# ML estimates for real and hypothetical materials (not calculations)

Calculations on SrCrAsO (P6₃mc) with ML-r2SCAN yield an energy spacing of the two uppermost valence bands of 0.004 eV.

Calculations on RbPbBiCl6 (C2) with ML-r2SCAN+rVV10 yield an energy spacing of the two uppermost valence bands of 0.360 eV.

Calculations on Rb₂Na₃TlF₆ (rubidium sodium thallium fluoride) (R3m) with ML-r2SCAN yield an energy spacing of the two uppermost valence bands of 1.666 eV.

With ML-r2SCAN, we obtain for K2SrTa2O7 (I4/mmm) an energy spacing of the two uppermost valence bands of 0.002 eV.

With ML-r2SCAN+rVV10, we obtain for Na₂InTmS₄ (sodium indium thulium sulfide) (I-4) an energy spacing of the two uppermost valence bands of 0.264 eV.

With ML-r2SCAN, we obtain for Zn4AlTaO8 (Cmmm) an energy spacing of the two uppermost valence bands of 0.086 eV.

Calculations on C₄H₁₄Br₂N₂O (C2/c) with ML-r2SCAN+rVV10 yield an energy spacing of the two uppermost valence bands of 0.002 eV.

With ML-r2SCAN, we obtain for Ti₄V₇ReO₂₈ (titanium vanadium rhenium oxide) (R3) an energy spacing of the two uppermost valence bands of 0.437 eV.

With ML-r2SCAN, we obtain for Rb₂Co(BrO₃)₂(NO₃)₂ (Pnnm) an energy spacing of the two uppermost valence bands of 0.002 eV.

Calculations on Rb2Na3BiO4 (C2/m) with ML-r2SCAN yield an energy spacing of the two uppermost valence bands of 0.088 eV.

Calculations on Cs₂Ga₂O(BO₃)₂ (P2₁/c) with ML-r2SCAN yield an energy spacing of the two uppermost valence bands of 0.000 eV.

With ML-r2SCAN+rVV10, we obtain for Br₄S₃ (P2₁/c) an energy spacing of the two uppermost valence bands of 0.002 eV.

With ML-r2SCAN, we obtain for Sr5Mo2N7 (P-1) an energy spacing of the two uppermost valence bands of 1.227 eV.

With ML-r2SCAN, we obtain for NdMn₂O₆(IO₃) (Pbcm) an energy spacing of the two uppermost valence bands of 0.000 eV.

With ML-r2SCAN+rVV10, we obtain for Ge6H21Cl3Si2 (P21) an energy spacing of the two uppermost valence bands of 0.005 eV.

With ML-r2SCAN+rVV10, we obtain for AgZnBTe₃ (Cm) an energy spacing of the two uppermost valence bands of 0.369 eV.

With ML-r2SCAN, we obtain for ordered ZnSn₀.₅Si₀.₅P₂ (I-4) an energy spacing of the two uppermost valence bands of 0.000 eV.

Calculations on BaSe₃ (barium selenide) (Pc) with ML-r2SCAN+rVV10 yield an energy spacing of the two uppermost valence bands of 0.213 eV.

With ML-r2SCAN, we obtain for CsC₂As₇O₆ (P-1) an energy spacing of the two uppermost valence bands of 0.109 eV.

With ML-r2SCAN+rVV10, we obtain for Gd₂SnI₂ (gadolinium tin iodide) (R-3m) an energy spacing of the two uppermost valence bands of 0.000 eV.

With ML-r2SCAN+rVV10, we obtain for Rb₃B₉H₈S₃I (R3) an energy spacing of the two uppermost valence bands of 0.004 eV.

Calculations on O₂H₆Se₂ (Fdd2) with ML-r2SCAN+rVV10 yield an energy spacing of the two uppermost valence bands of 0.092 eV.

With ML-r2SCAN, we obtain for Ga(SeO₄)F (P-1) an energy spacing of the two uppermost valence bands of 0.069 eV.

Calculations on LaTiClF6 (P4/nmm) with ML-r2SCAN yield an energy spacing of the two uppermost valence bands of 0.001 eV.